Approximate values from a learned model for materials that may not exist (not first-principles results):

ML-r2SCAN meta-GGA predicts that Mg2Co4Sb3 in Aea2, no. 41 has an unscreened plasma frequency of 1.86 eV.

ML-r2SCAN meta-GGA gives Nb2Al3Rh in P6_3/mmc, no. 194 an unscreened plasma frequency of 3.06 eV.

ML-r2SCAN meta-GGA predicts that Mg2NbTi8 in C2/m has an unscreened plasma frequency of 1.74 eV.

ML-r2SCAN meta-GGA gives Zr5Al3C2 in P6_3/mmc, no. 194 an unscreened plasma frequency of 3.17 eV.